Q: What does ML-r2SCAN+rVV10 give for C12H16Cl2N2Rb2O7S2 in C2 (remark: without LO-TO splitting)?
A: The top optical phonon is 3462 cm⁻¹.

Task: estimate the ML-r2SCAN meta-GGA result for the (10-10) surface of Ta5Al3C in P63/mcm.
Answer: work function 4.67 eV

Task: estimate the ML-HSE06 hybrid DFT result for ZnBiP₁₄ in Pnma.
Answer: estimated band gap 0.00 eV

Q: What does ML-r2SCAN+rVV10 give for a Ru(0001) contact to monolayer WSi₂N₄?
A: The unrelaxed work of separation is 0.50 J/m².

Q: What does ML-r2SCAN meta-GGA give for In₄SbTe₃ in I4/mmm?
A: The shear modulus is 23.7 GPa.

Q: What does ML-r2SCAN+rVV10 give for C₈H₅N₄KO₄ in P1̄?
A: The hole mass is 13.0 m_e.

Q: What does ML-r2SCAN+rVV10 with HSE06 band edges give for Pm-3n V3Ge(100) on Ia-3 Lu2O3(100) (remark: this method failed a lab check)?
A: The electron barrier is 1.44 eV.

Task: estimate the ML-r2SCAN+rVV10 result for the neutral V_{S} defect in Mn₃ZrS₅ in Fddd (in the sulfur-rich limit).
Answer: defect formation energy 3.34 eV